Predictions of a model fitted to DFT for known or invented materials (not simulated directly):

ML-r2SCAN gives amorphous Zr54S46 oxynitride with 35% N (remark: a learned potential made the glass) a per-atom formation energy of -2.10 eV/atom.

ML-r2SCAN predicts that amorphous Mg61Si39 oxynitride with 32% N (remark: a learned potential made the glass) has a per-atom formation energy of -2.28 eV/atom.

ML-r2SCAN predicts that glassy silicon aluminum yttrium titanium oxynitride (Si0.55Al0.33Y0.08Ti0.04O1.134N0.441) (remark: a learned potential made the glass) has a per-atom formation energy of -2.48 eV/atom.

ML-r2SCAN+D3 predicts that glassy Si0.44S0.22Ge0.2Se0.14 (remark: a learned potential made the glass) has a per-atom formation energy of -0.23 eV/atom.

ML-r2SCAN predicts that glassy La0.47Si0.35Al0.18O1.68 (remark: a learned potential made the glass) has a per-atom formation energy of -3.39 eV/atom.

ML-r2SCAN predicts that amorphous Mg53Si47 oxynitride with 23% N (remark: a learned potential made the glass) has a per-atom formation energy of -2.46 eV/atom.

ML-r2SCAN+D3 predicts that glassy Se0.52Si0.36As0.12 (remark: a learned potential made the glass) has a per-atom formation energy of -0.27 eV/atom.

ML-r2SCAN+D3 predicts that glassy Ge0.55Sb0.18Se0.15Te0.12 (remark: a learned potential made the glass) has a per-atom formation energy of 0.00 eV/atom.

ML-r2SCAN gives amorphous La51Si49 oxynitride with 21% N (remark: a learned potential made the glass) a per-atom formation energy of -2.95 eV/atom.

ML-r2SCAN+D3 predicts that glassy Te0.48Sb0.24Ge0.24Al0.04 (remark: a learned potential made the glass) has a per-atom formation energy of 0.02 eV/atom.

ML-r2SCAN+D3 gives amorphous Ge14Ta16Se70 (remark: a learned potential made the glass) a per-atom formation energy of -0.42 eV/atom.

ML-r2SCAN predicts that glassy tantalum silicon aluminum oxynitride (Ta0.48Si0.44Al0.08O1.826N0.249) (remark: a learned potential made the glass) has a per-atom formation energy of -2.67 eV/atom.

ML-r2SCAN predicts that glassy Ta0.48Mg0.34Si0.18O1.9 (remark: a learned potential made the glass) has a per-atom formation energy of -2.96 eV/atom.

ML-r2SCAN+D3 gives amorphous Si39Ge20O28Te13 (remark: a learned potential made the glass) a per-atom formation energy of -0.67 eV/atom.

ML-r2SCAN gives amorphous Ta54Si46 oxynitride with 20% N (remark: a learned potential made the glass) a per-atom formation energy of -2.48 eV/atom.

ML-r2SCAN predicts that amorphous Si52Ta48 oxide (remark: a learned potential made the glass) has a per-atom formation energy of -2.92 eV/atom.

ML-r2SCAN gives glassy Si0.9Al0.07Ti0.03Ox (remark: a learned potential made the glass) a per-atom formation energy of -2.93 eV/atom.

ML-r2SCAN+D3 predicts that glassy Te0.36Ge0.27Si0.26S0.11 (remark: a learned potential made the glass) has a per-atom formation energy of 0.00 eV/atom.

ML-r2SCAN+D3 gives amorphous Si11As13Se76 (remark: a learned potential made the glass) a per-atom formation energy of -0.11 eV/atom.

ML-r2SCAN+D3 predicts that glassy S0.69Si0.17Ge0.14 (remark: a learned potential made the glass) has a per-atom formation energy of -0.43 eV/atom.

ML-r2SCAN+D3 predicts that glassy S0.62Se0.38 (remark: a learned potential made the glass) has a per-atom formation energy of 0.06 eV/atom.

ML-r2SCAN gives amorphous Ta58Si42 oxynitride with 26% N (remark: a learned potential made the glass) a per-atom formation energy of -2.35 eV/atom.

ML-r2SCAN+D3 gives glassy Te0.88Si0.12 (remark: a learned potential made the glass) a per-atom formation energy of 0.08 eV/atom.

ML-r2SCAN predicts that amorphous Si82Zr18 oxynitride with 5% N (remark: a learned potential made the glass) has a per-atom formation energy of -2.89 eV/atom.